PdTe/InAlAs2(110) metal-semiconductor junction by ML-r²SCAN with HSE06 band edges (remark: this method failed a lab check) => electron Schottky barrier 0.76 eV
Bi2 Dy1 Sb3 Te9 [R3m, rhombohedral], (11-23) surface plane by ML-RPBE => E_ads(H) from RPBE 0.52 eV
AgInBr4 [P4/mnc] by ML-r²SCAN+rVV10 => estimated bandgap energy 2.25 eV
rhombohedral Bi4Se3(0001) contact on hexagonal BN(0001) by ML-r²SCAN+rVV10 with HSE06 band edges (remark: this method failed a lab check) => electron Schottky barrier 3.11 eV
bilayer AgInI4O12 by ML-r²SCAN+rVV10 (remark: this method failed a lab check) => energy per unit area required to separate the layers 0.777 J/m2
Ge2 Mn1 O6 Ti1 [R3, rhombohedral] by ML-r²SCAN+U, with HSE06's ε∞ => static dielectric constant ε_0 19.0
Sc2 Se2 Te1 [Immm, orthorhombic], substitutional Mg impurity at the Sc site, at the defect's most favorable μ limit by ML-r²SCAN+rVV10 with HSE06 band edges (remark: further charges may be stable) => midgap formation energy 0.35 eV
Cr2 Rh1 Sc3 Sn3 [P-62m, hexagonal] by ML-DFT (r2SCAN) => formation energy from the elements -0.54 eV/atom
Mo1 O12 Pr6 [P-3m1, trigonal] by ML-hybrid DFT (HSE06) (remark: 4f levels left out) => estimated bandgap energy 3.43 eV
Al1 Na1 O4 Si1 [Amm2, orthorhombic] by ML-DFT (r2SCAN) => hole effective mass 3.9 m_0
Rb2Zn2ThSe3S2 [Cmcm] by ML-DFT (r2SCAN) => estimated bandgap energy 2.12 eV
Ba2 Ga7 S1 Te10 [Cm, monoclinic], neutral Te vacancy, Te-rich growth conditions by ML-r²SCAN+rVV10 => energy of formation 1.55 eV
Hf-In-Ge amorphous alloy (6 at.% In and 3 at.% Ge, balance Hf) by ML-r²SCAN+rVV10 (remark: a learned potential made the glass) => energy of formation from the elements 0.05 eV/atom
Co1 Te1 Y4 [P21/m, monoclinic], (113) surface plane by ML-DFT-PBEsol => surface energy σ 0.90 J/m2
Ag3Sb/CdS(10-10) metal-semiconductor junction by ML-DFT (r2SCAN) => specific interfacial energy 0.50 J/m2
YSnSi [C2/m] by ML-DFT (r2SCAN) => G 38.7 GPa
amorphous Hf0.9In0.1O1.95 on monolayer MoS2 by ML-r²SCAN with hybrid band edges (remark: a learned potential made the glass; this method failed a lab check) => conduction-band edge of the insulator above that of the semiconductor 1.97 eV
Pm-3m HfIr3(110) on Fm-3m MgO(100), fit 2 by ML-r²SCAN+rVV10 with HSE06 band edges (remark: this method failed a lab check) => electron Schottky barrier 3.24 eV
Mo2 O8 Sm1 Tl1 [C2/c, monoclinic], (100) surface plane by ML-r²SCAN+rVV10 (remark: 4f levels left out) => ionisation energy 6.42 eV
Ca1 Pd6 Sc1 [P4/mmm, tetragonal] by ML-DFT (r2SCAN) => G 44.6 GPa
amorphous silicon tantalum strontium titanium oxide (Ta/(Si+Ta+Sr+Ti) = 0.16, Sr/(Si+Ta+Sr+Ti) = 0.13, Ti/(Si+Ta+Sr+Ti) = 0.08) by ML-hybrid DFT (HSE06) (remark: a learned potential made the glass) => estimated energy gap including band tails 4.77 eV
Zn2B3O5(OH)3 [P-1] by ML-DFT (r2SCAN) => hole effective mass 7.1 m_0
HfSnGeS4 [Pnma] by ML-DD-r²SCANH with spin-orbit coupling => estimated bandgap energy 1.59 eV
amorphous germanium magnesium tantalum titanium oxide (Mg/(Ge+Mg+Ta+Ti) = 0.31, Ta/(Ge+Mg+Ta+Ti) = 0.3, Ti/(Ge+Mg+Ta+Ti) = 0.06) by ML-DFT (r2SCAN) (remark: a learned potential made the glass) => form. energy -2.68 eV/atom
LiCd4H5(BH4)4 [P-4], (100) surface by ML-DFT (r2SCAN) => surface energy σ 0.09 J/m2
Pd2 Te6 V1 [C2/m, monoclinic], (100) surface plane by ML-DFT (r2SCAN) => H adsorption energy (r2SCAN) 0.38 eV
amorphous As47Sb13Se40 by ML-r²SCAN+rVV10 (remark: a learned potential made the glass) => energy of formation from the elements -0.01 eV/atom
amorphous tantalum hafnium zirconium oxide (Hf/(Ta+Hf+Zr) = 0.39, Zr/(Ta+Hf+Zr) = 0.06) by ML-r²SCAN+rVV10 (remark: a learned potential made the glass) => energy of formation from the elements -3.32 eV/atom
amorphous aluminum lanthanum strontium oxide (Al0.78La0.2Sr0.02O1.49) by ML-hybrid DFT (HSE06) (remark: a learned potential made the glass) => estimated energy gap including band tails 5.27 eV
O1 Se1 Zr1 [P213, cubic], O–Se antisite pair, charge: 0 by ML-DFT (r2SCAN) => antisite pair formation energy (nearby sites) 3.31 eV
tetragonal TiSb2(110) contact on rhombohedral Bi2Te3(0001) by ML-r²SCAN+rVV10 with HSE06 band edges (remark: this method failed a lab check) => electron Schottky barrier -0.62 eV
Cu3Si (tricopper silicide) [Pmmn, orthorhombic], (010) surface plane by ML-DFT (r2SCAN) => electron work function 4.69 eV